Surrogate-model predictions

When the Ba–Te complex (Ba_Hf–Te_O) in baddeleyite-type hafnium dioxide is calculated with ML-predicted HSE, the binding energy (isolated defects minus complex) for (Ba_Hf-Te_O)[0] from Ba_Hf[2-] + Te_O[2+] is 2.39 eV.